ML-DFT-r2SCAN gives Gd3MgAlSi3O10N2 (I41/a) a hole effective mass of 7.4 m0.
ML-DFT-r2SCAN predicts that triclinic BaBi$_2$CuO$_2$S$_2$ (P-1, triclinic) has a hole effective mass of 2.06 m0.
ML-r2SCAN+U gives CuVMoO6 (P-1) a hole effective mass of 5.4 m0.
ML-r2SCAN+rVV10 predicts that orthorhombic Al$_3$AsTe$_3$ (C222$_1$, orthorhombic) has a hole effective mass of 0.69 m0.
ML-r2SCAN+rVV10 gives CsAuI4 (Pmna) a hole effective mass of 1.28 m0.
ML-DFT-r2SCAN gives hexagonal BeMgO$_3$Zn (P6$_1$, hexagonal) a hole effective mass of 3.17 m0.
ML-r2SCAN+rVV10 gives Rb3Sc3HfS8 (R-3m) a hole effective mass of 0.74 m0.
ML-DFT-r2SCAN predicts that triclinic O$_{25}$Sn$_3$Ti$_4$W$_3$Zr (P-1, triclinic) has a hole effective mass of 3.08 m0.
ML-r2SCAN+rVV10 gives tetragonal AgCl$_2$Cs (P4/nmm, tetragonal) a hole effective mass of 1.58 m0.
ML-DFT-r2SCAN gives Co1 Mo1 O6 Pb2 (#20) a hole effective mass of 2.78 m0.
ML-DFT-r2SCAN gives orthorhombic GaLi$_2$O$_8$RhTi$_2$ (P2$_1$2$_1$2$_1$, orthorhombic) a hole effective mass of 8.3 m0.
ML-DFT-r2SCAN gives cubic O$_6$PbRb$_2$U (Fm-3m, cubic) a hole effective mass of 1.63 m0.
ML-r2SCAN+U predicts that triclinic CoCuF$_6$NO (P-1, triclinic) has a hole effective mass of 14.7 m0.
ML-r2SCAN+rVV10 predicts that CaAlCl5 (C2/c) has a hole effective mass of 5.0 m0.
ML-r2SCAN+rVV10 gives cubic HgLu$_2$O$_4$ (Fd-3m, cubic) a hole effective mass of 1.73 m0.
ML-DFT-r2SCAN predicts that orthorhombic Au$_2$Ba$_2$F$_{12}$Sr (Cmce, orthorhombic) has a hole effective mass of 11.0 m0.
ML-r2SCAN+rVV10 predicts that monoclinic Cu$_2$I$_{18}$IrO$_4$Rh$_2$ (P2$_1$/c, monoclinic) has a hole effective mass of 2.49 m0.
ML-DFT-r2SCAN predicts that monoclinic CdLiPS$_4$ (C2/m, monoclinic) has a hole effective mass of 1.27 m0.
ML-DFT-r2SCAN gives tetragonal N$_2$TeTh$_2$ (I4/mmm, tetragonal) a hole effective mass of 0.48 m0.
ML-DFT-r2SCAN predicts that TlInAs2O7 (P-42m) has a hole effective mass of 3.9 m0.
ML-r2SCAN+U predicts that triclinic B$_3$NiO$_5$ (P1, triclinic) has a hole effective mass of 9.8 m0.
ML-DFT-r2SCAN predicts that orthorhombic CrO$_8$RbS$_2$ (Imma, orthorhombic) has a hole effective mass of 8.4 m0.
ML-DFT-r2SCAN gives rhombohedral BaCaHf$_7$O$_{16}$ (R3, rhombohedral) a hole effective mass of 4.2 m0.
ML-r2SCAN+U+rVV10 predicts that cubic K$_2$O$_6$SbU (Fm-3m, cubic) has a hole effective mass of 11.8 m0.